# A fitted model's guesses for materials that may not exist (not first-principles results)

MgTe–GaAs<sub>0.6875</sub>P<sub>0.3125</sub> heterointerface on AlP(001)
functional: ML-HSE06+SOC
remark: this method failed a lab check
hole barrier from the first layer into the second: -0.16 eV

InAs/In0.5625Ga0.4375As0.3125P0.6875 on InP(001)
functional: ML-HSE06+SOC
remark: this method failed a lab check
hole barrier from the first layer into the second: 0.32 eV

In<sub>0.5</sub>Al<sub>0.5</sub>As–In<sub>0.1875</sub>Al<sub>0.8125</sub>As<sub>0.6875</sub>Sb<sub>0.3125</sub> heterointerface on InP(001)
functional: ML-HSE06+SOC
remark: this method failed a lab check
hole barrier from the first layer into the second: -0.24 eV

In<sub>0.75</sub>Al<sub>0.25</sub>As–ZnS<sub>0.25</sub>Te<sub>0.75</sub> heterointerface on CdS<sub>0.5</sub>Se<sub>0.5</sub>(110)
functional: ML-HSE06+SOC
remark: this method failed a lab check
hole barrier from the first layer into the second: 0.12 eV